Surrogate-model predictions

Compound  Functional  Work of separation [J/m²]
Im-3m V(100) on P6/mmm YSi2(10-11)  ML-r²SCAN+rVV10  3.4
film of MoSi2-type TaNi$_2$ (112) on tetragonal Pd$_4$S (110)  ML-r²SCAN+rVV10  4.9